amorphous 81.3MgO·7In2O3·6.4SiO2·5.3WO3
functional: ML-r2SCAN+rVV10
remark: a learned potential made the glass
elastic modulus (E): 119 GPa

amorphous Sb32Ge23Se45
functional: ML-r2SCAN+rVV10
remark: a learned potential made the glass
elastic modulus (E): 25.6 GPa

amorphous Zn67Sn21Co12 oxide
functional: ML-r2SCAN+rVV10
remark: a learned potential made the glass
elastic modulus (E): 104 GPa

amorphous Ta51Nb29Ti11Hf9 oxide
functional: ML-r2SCAN+rVV10
remark: a learned potential made the glass
elastic modulus (E): 88 GPa

amorphous 48.1In2O3·31.1ZnO·20.7SnO2
functional: ML-r2SCAN+rVV10
remark: a learned potential made the glass
elastic modulus (E): 109 GPa

amorphous 65.8SiO2·16.8B2O3·7.5Al2O3·9.9ZrO2
functional: ML-r2SCAN+rVV10
remark: a learned potential made the glass
elastic modulus (E): 56 GPa

amorphous Hf82La10Al8 oxide
functional: ML-r2SCAN+rVV10
remark: a learned potential made the glass
elastic modulus (E): 140 GPa

amorphous 73.9Ga2O3·26.1MgO
functional: ML-r2SCAN+rVV10
remark: a learned potential made the glass
elastic modulus (E): 116 GPa

amorphous Fe80Ti11B9
functional: ML-r²SCAN
remark: a learned potential made the glass; the modulus is about 15% above a fully relaxed glass's
elastic modulus (E): 143 GPa

amorphous 80.4SnO2·10.9ZrO2·5.4In2O3·3.3Nb2O5
functional: ML-r2SCAN+rVV10
remark: a learned potential made the glass
elastic modulus (E): 125 GPa

amorphous As28Ge10Se62
functional: ML-r2SCAN+rVV10
remark: a learned potential made the glass
elastic modulus (E): 14.4 GPa

amorphous Si76B18H6 at 2.265 g/cm³
functional: ML-r2SCAN+rVV10
remark: a learned potential made the glass
elastic modulus (E): 117 GPa